Estimates for ideal, clean interfaces

P6_3/m actinium chloride (10-10)/F-43m gallium phosphide (111)B interface; surrogate r2SCAN+rVV10; work of separation 0.21 J/m²
Pnma Co2Si(100) on P-6m2 ZrTe(10-11); surrogate r2SCAN+rVV10; work of separation 3.67 J/m²